Provenance: each value below was estimated by a machine-learned model emulating the named method, and none was calculated or measured. Some random noise has been added.

In this work, the relaxed film-substrate work of separation for Mo(110) on La2SiO5(100) with boron at a coverage of 0.73 ML where the two meet (remark: not checked against measurements) at the ML-r2SCAN meta-GGA level is 1.1 J m-2.
This section concerns Pt on Ge's site next to interstitial N in zinc-blende SiGe (F-43m, an ordered alloy), whose pair binding energy (neutral defects, isolated defects minus complex) in ML-HSE06 hybrid DFT is 0.99 eV.
For the complex binding energy (neutral pair from neutral constituents, > 0 is attractive) of interstitial B next to interstitial Pt in BN (F-43m), ML-HSE06 hybrid DFT yields 2.0 eV.
For the carbon–zinc complex (C_i–Zn_i) in tungstenite (WS2) (#194), we find the ML-HSE06 hybrid DFT binding energy of the complex (neutral pair from neutral constituents, energy released on pairing) to be 1.38 eV.
Question: For bismuth incorporated on the oxygen sublattice neighboring carbon incorporated on the cerium sublattice in ceria (CeO<sub>2</sub>) (#225), what is the binding energy for neutral defects (positive = bound) in ML-HSE06 hybrid DFT? Answer: 8.0 eV.
Applied to Pb(001) deposited over chlorine at 1/2 monolayer coverage on B-terminated NbB2(0001) (remark: not checked against measurements), ML-r2SCAN meta-GGA gives the work of adhesion (energy per area to part the interface into relaxed surfaces, leaving the impurity where the energy is lower) as 0.56 J m-2.
System: an interface between CaSi and Si(110) containing the ruthenium interstitial (remark: an idealized interface); functional: ML-r2SCAN meta-GGA; interfacial segregation energy: about -1.6 eV.
The entry for the Pt(Si)-Cl(Si) associate in diamond cubic silicon records the ML-HSE06 hybrid DFT binding energy of the complex (neutral defects, energy cost of separating the pair) as 1.7 eV.
With the ML-r2SCAN meta-GGA functional, the solute segregation energy (energy with the dopant at its preferred interface site less that with it in the semiconductor) for a single tantalum interstitial in the interfacial region of Gd3Si5 (AlB2 type with ordered vacancies)/Si(110) (remark: an idealized interface) works out to -3.1 eV.
System: phosphorus on the Si sublattice at the plane of contact between ScCu and Si(001) (remark: an idealized interface); functional: ML-r2SCAN meta-GGA; minimum segregation energy (interface minus semiconductor interior, at the most favourable site): about -0.72 eV.
With exchange and correlation described by ML-r2SCAN meta-GGA, the interfacial work of separation for B-terminated TiB2(0001) covered first with chlorine at a dose of 1.3e15 cm^-2 and then with Cu(001) (remark: not checked against measurements) is 0.94 J m-2.
